Ca2VIr4Si4 (Immm), neutral V vacancy, V-rich by ML-r2SCAN => E_f 1.9 eV
amorphous Al66Pd20Si14 oxide by ML-r²SCAN+rVV10 (remark: a learned potential made the glass) => elastic modulus (E) 125 GPa
Sr2YBiO6 (R-3, No. 148), point defect Cl_{O} by ML-HSE06 (remark: further charges may be stable) => E(0/-1) - E_VBM 3.1 eV
SrLaCuTe3 (Pm) by ML-r2SCAN (remark: without LO-TO splitting) => highest Γ-point phonon frequency 158 cm-1
CeIrPH (P4/nmm, No. 129) by ML-r2SCAN => average linear thermal expansion coefficient at 300 K 10 ×10⁻⁶ K⁻¹
film of CaSi on 4H-SiC(0001) by ML-r²SCAN with HSE06 band edges (remark: this method failed a lab check) => φBn 0.8 eV
Ca5Si2Sb6 (C2/m), interstitial Sb by ML-r²SCAN with HSE06 band edges (remark: further charges may be stable) => E(0/-1) - E_VBM 0.2 eV
Ba5Sb9 (Fdd2) by ML-r²SCAN+rVV10 => formation energy from the elements -0.9 eV per atom